crystal & space group & case & theory & energy cost of swapping two nearby atoms [eV] \\
\hline
NiSe$_{3}$O$_{8}$ & #15 & Ni_Se + Se_Ni antisite pair, charge: 0 & ML-r2SCAN & 2.33 \\
ordered BeTe$_{0.25}$Se$_{0.75}$ & #215 & Te_Be + Be_Te antisite pair, charge: 0 & ML-r2SCAN+rVV10 & 7.24 \\
Rb$_{2}$NiAs$_{2}$ & #63 & As_Ni + Ni_As antisite pair, charge: 0 & ML-r2SCAN+rVV10 & 2.13 \\
Cr$_{3}$GeN$_{4}$ & #221 & Ge_Cr + Cr_Ge antisite pair, charge: 0 & ML-r2SCAN & 0.85 \\
Ba$_{5}$SnGe$_{2}$ & #140 & Ba_Ge + Ge_Ba antisite pair, charge: 0 & ML-r2SCAN & 2.88 \\
Hf5MgPb3 & P63/mcm & Mg and Pb on each other's sites, charge: 0 & ML-r2SCAN & 0.95 \\
Ce$_{9}$Mg$_{38}$Sb$_{2}$ & #225 & Mg_Sb + Sb_Mg antisite pair, charge: 0 & ML-r2SCAN & 0.86 \\
TaMn$_{2}$Ni$_{9}$ & #123 & Mn_Ta + Ta_Mn antisite pair, charge: 0 & ML-r2SCAN & 0.07 \\